Properties predicted by machine learning for real and hypothetical materials (not first-principles results)

Compound & Space group & System & Functional & Remark & Result \\
\hline
Al$_{6}$HfTaSi$_{16}$O$_{42}$(O$_{2}$)$_{3}$ & P1, No. 1 & - & ML-r2SCAN+rVV10 & - & bulk elastic modulus 55 GPa \\
AlCoNi intermetallic & P4/mmm, No. 123 & (001) facet & ML-DFT (r2SCAN) & - & work function Φ 4.54 eV \\
amorphous Si-Mg-O (cation ratio Si:Mg = 56:44) & - & - & ML-DFT (r2SCAN) & a learned potential made the glass & form. energy -2.92 eV/atom \\
double-layer CuTeBr & - & - & ML-r2SCAN+rVV10 & this method failed a lab check & work of separation 0.318 J/m² \\